{"compound": "TbMoO4F", "space_group": "P2_1/c", "method": "ML-DFT-r2SCAN", "remark": "without LO-TO splitting", "top optical phonon [cm-1]": 977}
{"compound": "RhPt3Ge2", "space_group": "P-4m2", "system": "(110) surface", "method": "ML-DFT-r2SCAN", "work function [eV]": 4.95}